Within ML-HSE06+D3, ordered Y₂Se₀.₇₅S₂.₂₅ (P1̄, triclinic) is found to have a static dielectric constant κ of 14.4.

W₂S(001) [C2/m] with a monoclinic Co₂Al₉(001) overlayer was studied in ML-r2SCAN+rVV10 (remark: this method failed a lab check), where its work of separation equals 1.71 J m⁻².

Within ML-r2SCAN, Ga₄AgSc₅ (P4/mmm, tetragonal) is found to have an estimated electronic band gap of 0.00 eV.

Within ML-PBEsol, ordered LuI₀.₅Br₂.₅ (F222, orthorhombic) is found to have a shear modulus of elasticity of 5.1 GPa.

orthorhombic InGaN₂(010) [wurtzite (10-10)] on top of tetragonal GeS₂(100) was studied in ML-r2SCAN+rVV10 with HSE06 band edges, where its Ev(film) - Ev(substrate) equals -0.05 eV.

amorphous Ge21Te58S21 was studied in ML-r2SCAN+D3 (remark: a learned potential made the glass), where its estimated band gap Eg excluding band-tail states equals 1.14 eV.

Within ML-r2SCAN+rVV10, amorphous Ba₂₅Ge₄₂P₃₃ (remark: a learned potential made the glass) is found to have an elastic modulus (E) of 43.5 GPa.

Within ML-r2SCAN, Al₄HfGeO₁₀ (Cmcm, orthorhombic) is found to have a hole eff. mass of 2.19 m0.

ThInIr (P2/m, monoclinic) was studied in ML-r2SCAN, where its K0 equals 114 GPa.

Within ML-r2SCAN+rVV10 with HSE06 band edges, interstitial H in MgHg3Se4 (P-43m) (in the growth that favours it most) (remark: further charges may be stable) is found to have a defect formation energy E^f for a mid-gap Fermi level of 0.81 eV.

Within ML-r2SCAN, Ge₂P₂S₆ (P2₁/c, monoclinic) is found to have a shear modulus of elasticity of 10.6 GPa.

C₂₀H₁₈O₂N₄ (C2/m, monoclinic) was studied in ML-HSE06+D3, where its estimated electronic band gap equals 3.34 eV.